Output of a DFT surrogate for real and hypothetical materials

formula  symmetry  theory  refractive index n
Mg2Sn  Fm-3m  ML-HSE06  3.92